Read every value below as a machine-learned estimate of what the stated method would give, not as a calculation or measurement. Some random noise has been added.

If you need the dopant segregation energy (best interface site relative to the semiconductor interior, negative if the interface is preferred) for an extra Cl atom between lattice sites placed at the Rh2Ge-on-Ge(111) interface (remark: an idealized interface), ML-predicted r2SCAN gives -2.4 eV.
In the case of Li at an interstitial site at the junction of Zr (hcp) and Ge(111) (remark: an idealized interface), the segregation energy (best interface site versus semiconductor bulk, negative values favour pile-up) from ML-predicted r2SCAN is -0.8 eV.
The ML-predicted r2SCAN result for the interfacial dopant segregation energy of one Si atom in place of a host Ge atom at the interface of Ge(110) with an overlayer of WSi2 (remark: an idealized interface) is about 0.1 eV.
Using ML-predicted r2SCAN, we find that the segregation energy for the S_Si substitutional defect at the Si(111) face beneath a layer of CrGe (remark: an idealized interface) is -2.5 eV.
With exchange and correlation described by ML-predicted r2SCAN, the segregation energy per dopant atom for the F interstitial in the interfacial region of Ta/Si(110) (remark: an idealized interface) is about -1.44 eV.
If you need the segregation energy (best interface site versus semiconductor bulk, negative values favour pile-up) for the Ga_Ge substitutional defect located at the Ge(111)/Zr2Si boundary (remark: an idealized interface), ML-predicted r2SCAN gives about -0.8 eV.
The ML-predicted r2SCAN result for the interfacial segregation energy (energy at the preferred interface site, taking the semiconductor interior as zero) of Mn at an interstitial site at the interface of Si(110) with an overlayer of ErSi (remark: an idealized interface) is -1.9 eV.
With exchange and correlation described by ML-predicted r2SCAN, the best-site segregation energy (interface minus semiconductor interior) for interstitial F at an interface site in the Ni2P/Ge(111) stack (remark: an idealized interface) is about -1.31 eV.
Density functional theory with ML-predicted r2SCAN puts the segregation energy (final minus initial energy as the dopant leaves the semiconductor interior for the best interface site) for Se substituting for Ge located at the Ge(110)/RhSi boundary (remark: an idealized interface) at -2.0 eV.
Here the bulk-to-interface segregation energy for C at an interstitial site at the interface between Au and Ge(111) (remark: an idealized interface) is given by ML-predicted r2SCAN as -1.7 eV.
ML-predicted r2SCAN solute segregation energy (energy with the dopant at its preferred interface site less that with it in the semiconductor) for one Hf atom in an interstitial position at an interface site in the amorphous Ti0.8Zr0.2O2/Ge(001) stack (remark: an idealized interface; a learned potential made the glass): -6.29 eV.
The ML-predicted r2SCAN data give the segregation energy (energy change on moving the dopant from inside the semiconductor to its most stable interface site) for Se on a host lattice site at the interface of SiGe(001) with an overlayer of ZrSi2 (remark: an idealized interface) as about -2.22 eV.
Q: What is the ML-predicted r2SCAN interface segregation energy (lowest-energy interface site minus semiconductor bulk site) for an interface between ScAg and SiGe(001) containing an interstitial Li atom (remark: an idealized interface)? A: -0.9 eV.
Q: What is the ML-predicted r2SCAN interfacial segregation energy for an extra Hf atom between lattice sites at the plane of contact between CaAl2 (relaxed from COD 1010450) and Si(001) (remark: an idealized interface)? A: about -3.2 eV.
